* PtGe/CdZnTe2(110) Schottky junction: ML-r2SCAN with HSE06 band edges (remark: this method failed a lab check) Schottky barrier to the conduction band 0.70 eV
* PtIn2/H-terminated diamond(111) Schottky junction: ML-r2SCAN with HSE06 band edges (remark: this method failed a lab check) Schottky barrier to the conduction band 4.76 eV